Output of a DFT surrogate for known or invented materials (not first-principles results).

YInO3/CaSnO3 on Ba0.5Pb0.5TiO3(001)
functional: an ML model of a dielectric-dependent hybrid + spin-orbit coupling
remark: this method failed a lab check
conduction-band edge of CaSnO3 above that of YInO3: -0.95 eV

orthorhombic RaLa2CoO5 (Immm)
functional: ML-HSE06
predicted band gap: 3.08 eV

orthorhombic NdCuO3 (Pnma), V_O migration, path: the easiest
functional: ML-r2SCAN+U on a learned potential's paths
migration energy: 0.91 eV

NaTaO3(120)–W(110) interface
functional: ML-r2SCAN+rVV10 with HSE06 band edges
barrier height ΦBn: 0.12 eV

Ag8GeS6 (Pmn21), (110) surface, from the bulk band edges
functional: ML-HSE06
valence band maximum below the vacuum level: 6.16 eV

amorphous Sr75Si25 oxynitride with 22% N
functional: ML-r2SCAN
remark: a learned potential made the glass
static dielectric constant: 13.7

Y0.5Bi0.5InO3/CaZr0.5Ge0.5O3 interface on a (001) KTa0.25Nb0.75O3 substrate
functional: an ML model of a dielectric-dependent hybrid + spin-orbit coupling
remark: this method failed a lab check
valence-band edge of Y0.5Bi0.5InO3 above that of CaZr0.5Ge0.5O3: 1.30 eV

amorphous In64Ga21Si15 oxide
functional: ML-r2SCAN
remark: a learned potential made the glass
static dielectric constant: 13.2

Cs2MgAuI3Br2 (P-1)
functional: ML-r2SCAN+rVV10
modulus of rigidity: 4.75 GPa

trigonal Al2Th4N3 (P-3m1)
functional: ML-r2SCAN
bulk modulus: 111 GPa

Se2S4I3Cl3 (P1)
functional: ML-r2SCAN+rVV10
effective hole mass: 1.82 m_0

orthorhombic MnCu3Zn4 (Pmma)
functional: ML-r2SCAN
bare plasma frequency ωpl: 5.53 eV

Ga(010) on TaB(101) (CrB structure)
functional: ML-r2SCAN+rVV10
remark: this method failed a lab check
work of separation W_sep: 2.94 J/m2

triclinic RbSiSbSe3 (P1)
functional: ML-r2SCAN+rVV10
bulk modulus: 15.2 GPa

monoclinic BaPt2P3 (P21/c), hydrogen in an interstitial position (H_i)
functional: ML-DD-RSH-CAM
remark: further charges may be stable
ε(+1/0) − Ev: 0.38 eV

orthorhombic BaCu2GeSe4 (Ama2)
functional: ML-r2SCAN and r2SCAN+rVV10
εs: 11.3

triclinic ZnBiAlTe2Se2 (P1)
functional: ML-r2SCAN and r2SCAN+rVV10
electronic dielectric constant: 9.2

triclinic Mg2Al2ZnSe6 (P1)
functional: ML-GW (G0W0@r2SCAN)
predicted band gap: 4.17 eV

orthorhombic SrCr2(PO4)2F2 (P212121)
functional: ML-r2SCAN
effective hole mass: 16.5 m_0

hexagonal Y6PdAs2 (P-62m)
functional: ML-r2SCAN
bare plasma frequency ωpl: 2.03 eV

corundum-type Al2O3(01−12)–Mg(0001) interface
functional: ML-r2SCAN+rVV10 with HSE06 band edges
barrier height ΦBn: 3.18 eV

monoclinic Ti2TaN2 (C2/m), (131)-oriented surface
functional: ML-r2SCAN+rVV10
electron work function: 3.25 eV

La2Ni3 on InP(001)
functional: ML-r2SCAN with HSE06 band edges
remark: this method failed a lab check
barrier height ΦBn: 0.02 eV

Hg4In5Te (R-3m), (10-17) surface
functional: ML-r2SCAN+rVV10
electron work function: 4.10 eV